Machine-learning estimates, not calculations

According to ML-predicted r2SCAN+rVV10, a film of orthorhombic Ta5B6(111) on fcc Rh(110) has a work of separation (WoS) of 5.09 J m-2.
At the ML-predicted r2SCAN+rVV10 level, Nb2C(0001) (anti-CdI2 type) with a CoAl(110) overlayer (remark: this method has passed no lab check, and failed one on pairs that react) shows an interfacial cleavage energy of 4.81 J m-2.